Please note that all values here are machine-learned estimates of the indicated method's results, not actual calculations or measurements. Some random noise has been added.

Using ML-estimated HSE, we find that the binding energy (positive if they attract) (between neutral defects) for Ni on Si's site next to interstitial Co in zinc-blende SiGe (F-43m, an ordered alloy) is 1.9 eV.
According to ML-estimated HSE, the interstitial binding energy (relative to the existing neutral cluster and a distant neutral interstitial, positive if bound) for Ge containing an interstitial S atom attached to a dopant-vacancy complex of composition N4V equals 1.5 eV.
In the case of a vacancy with two As and two Bi on neighbouring lattice sites in α-germanium, the total binding energy (neutral cluster relative to all its separate neutral parts, positive if bound) from ML-estimated HSE is about 6.4 eV.
As for the Bi4V complex in diamond-cubic Ge (Fd-3m) after capturing one Cl atom in an interstitial position, the attachment energy (one extra neutral interstitial joining a neutral cluster, positive if bound) with ML-estimated HSE comes out at 0.9 eV.
The ML-estimated HSE number for the complex binding energy (neutral defects, energy released on pairing) of a tellurium substitutional complexed with an interstitial manganese atom in diamond-cubic Ge is 0.3 eV.
Property: association energy (isolated defects minus complex) for neutral pair from neutral constituents; system: a Pt atom occupying a Ge lattice site adjacent to a Nb atom occupying a Ge lattice site in zinc-blende Si0.5Ge0.5 (ordered arrangement of the alloy atoms); ML-estimated HSE value: 1.44 eV.
Applied to the As4V cluster in diamond-cubic Ge (Fd-3m) after capturing an interstitial Mo atom, ML-estimated HSE gives the interstitial detachment energy (cost of moving the added interstitial far from the cluster, all species neutral) as 1.9 eV.
We report the ML-estimated HSE Eb (energy cost of separating the pair) for neutral defects for interstitial F next to interstitial Ni in diamond-cubic Ge (Fd-3m) as 0.9 eV.
Density functional theory with ML-estimated HSE puts the E_bind (neutral pair from neutral constituents, positive if bound) for a Zn–Pd defect pair (Zn_i–Pd_i) in diamond-cubic Ge (Fd-3m) at about 0.9 eV.
Evaluating the association energy (energy released on pairing) for neutral pair from neutral constituents for Hf on Si's site next to W on Si's site in diamond cubic Si (Fd-3m) with ML-estimated HSE gives about 2.2 eV.
ML-estimated HSE pairing energy (neutral defects, > 0 is attractive) for a complex of Hf on the Ge site and Zr on the Ge site in zinc-blende SiGe (ordered alloy): about 0.8 eV.
For the stepwise interstitial binding energy for the MgV complex in diamond cubic silicon after capturing the O_i defect (remark: all defects neutral), the ML-estimated HSE value is 2.0 eV.
The sequential binding energy (energy with which the preformed neutral cluster holds one further neutral interstitial) for an interstitial S atom bound to a vacant site bordered by four As in substitutional positions in silicon, according to ML-estimated HSE, is 1.3 eV.
Our ML-estimated HSE estimate of the binding energy (positive if they attract) (between neutral defects) for a B–Ca defect pair (BSi–CaSi) in zinc-blende Si₀.₅Ge₀.₅ (an ordered alloy) is 0.8 eV.
For reference, the ML-estimated HSE interstitial detachment energy (cost of moving the added interstitial far from the cluster, all species neutral) for the defect in diamond cubic silicon made by adding one Sc atom in an interstitial position to the Ga4V cluster is about 1.6 eV.
With exchange and correlation described by ML-estimated HSE, the interstitial detachment energy (cost of moving the added interstitial far from the cluster, all species neutral) for the defect in diamond-cubic Ge (Fd-3m) made by adding interstitial Cu to a vacant site bordered by one C in substitutional positions is about 3.76 eV.
Based on ML-estimated HSE, the attachment energy (one extra neutral interstitial joining a neutral cluster, positive if bound) for the Ag interstitial bound to a dopant-vacancy complex of composition Be4V in Ge is estimated at about 3.4 eV.
In this work, the trap binding energy (last interstitial only, all species neutral, positive if trapped) for the Nb interstitial attached to a dopant-vacancy complex of composition N2V in Si-I at the ML-estimated HSE level is about 2.36 eV.
